{"compound": "orthorhombic ordered MgSe₀.₅S₀.₅", "space_group": "Pmc2₁, orthorhombic", "system": "Li_Mg", "method": "ML-r2SCAN, against HSE06's band edges", "depth of the deepest CTL from the closest band edge [eV]": 1.24}
{"compound": "Si(CN2)2", "space_group": "Pn-3m", "system": "interstitial H", "method": "ML-r2SCAN, against HSE06's band edges", "depth of the deepest CTL from the closest band edge [eV]": 2.74}